Surrogate-model predictions

At the ML-estimated HSE06 level, the nearest-neighbour configuration of a single Sr atom replacing Al and a single As atom replacing N in w-AlN shows a binding energy of the complex formed via As_N(+3) + Sr_Al(+1) → As_N–Sr_Al(+4) of 2.47 eV.

At the surrogate HSE06 level, a single In atom replacing Zr in the first coordination shell of K at a site normally held by Zr in monoclinic ZrO2 (P21/c) shows an equilibrium binding energy at the conduction band's bottom of -0.31 eV.

At the ML-HSE06 level, a complex of Zn on the Ga site and an O interstitial in beta-Ga2O3 shows a binding energy (Fermi level at the host's own trapped hole's level) of 0.43 eV.

According to ML-estimated HSE06, interstitial Li beside Hf substituting for Ga in wurtzite GaN has a binding energy in the neutral charge state of -0.39 eV.